{"compound": "GaSeCl", "space_group": "Pnma", "method": "ML-HSE06", "high-frequency dielectric constant": 4.34}
{"compound": "triclinic CaZrH6", "space_group": "P-1, no. 2", "method": "ML-HSE06", "high-frequency dielectric constant": 5.31}
{"compound": "triclinic Cs2GeSbSeO3", "space_group": "P-1, no. 2", "method": "ML-HSE06", "high-frequency dielectric constant": 3.44}
{"compound": "Mo3SClF23", "space_group": "P1", "method": "ML-r2SCAN", "high-frequency dielectric constant": 2.22}